crystal  method  unrelaxed separation energy per unit area [J/m²]
Tl(0001) contact to 1L-WSSe (S side down)  ML-r2SCAN+rVV10  0.45
Ir(111) contact to 1L-HfSe₂  ML-r2SCAN+rVV10  1.15
TiN(100) contact to 1L-PtSe₂  ML-r2SCAN+rVV10  1.02
monolayer SnSe on TiTe2  ML-r2SCAN+rVV10  0.36
NbN(100) contact to 1L-GaTe  ML-r2SCAN+rVV10  0.86
Sb(011̄2) contact to 1L-SnSe  ML-r2SCAN+rVV10  0.46
Mo(111) contact to 1L-SnSe₂  ML-r2SCAN+rVV10  6.47
Ti₂CCl₂ contact to 1L-BiOI  ML-r2SCAN+rVV10  0.23
monolayer WSi2N4 on Sb(01-12)  ML-r2SCAN+rVV10  0.32
Sb(011̄2) contact to 1L-BiOBr  ML-r2SCAN+rVV10  0.27
NbN(100) contact to 1L-phosphorene  ML-r2SCAN+rVV10  1.57
Ca₂N contact to 1L-SnS₂  ML-r2SCAN+rVV10  2.87